# Predictions of a model fitted to DFT (not calculations)

1. a-Al<sub>0.61</sub>La<sub>0.21</sub>Ta<sub>0.13</sub>Si<sub>0.05</sub>O<sub>1.655</sub>: an ML model of a learned potential ρ 4.64 g/cm³
2. iron deposited on c-BN(001): ML-r2SCAN with HSE06 band edges (remark: this method failed a lab check) electron Schottky barrier 3.28 eV
3. Sr<sub>3</sub>(AsO<sub>4</sub>)<sub>2</sub>(0001) surface (space group R-3m), from the bulk band edges: ML-DFT-r2SCAN ionization energy 4.94 eV
4. La<sub>4</sub>Al<sub>4</sub>Te<sub>3</sub>Se<sub>9</sub> (space group P6<sub>1</sub>): ML-r2SCAN+rVV10 (remark: without LO-TO splitting) top zone-centre optical mode 408 cm^-1
5. BaYCoVO<sub>6</sub> (space group Pc): ML-r2SCAN+U conduction-band effective mass 7.3 mₑ
6. 4H-SiC covered by a-Hf<sub>0.8</sub>Zr<sub>0.2</sub>O<sub>1.22</sub>N<sub>0.52</sub>: ML-r2SCAN with hybrid band edges (remark: a learned potential made the glass; this method failed a lab check) electron barrier from 4H-SiC into Hf<sub>0.8</sub>Zr<sub>0.2</sub>O<sub>1.22</sub>N<sub>0.52</sub> 0.04 eV
7. TaV2 on AlGaN2(000-1): ML-r2SCAN with HSE06 band edges (remark: this method failed a lab check) electron Schottky barrier 1.67 eV
8. ZrZn deposited on zinc oxide (0001): ML-r2SCAN with HSE06 band edges (remark: this method failed a lab check) electron Schottky barrier -0.69 eV